1. tetragonal Zn2Cu3Ni (P4/mmm): ML-r²SCAN density 8.93 g/cm³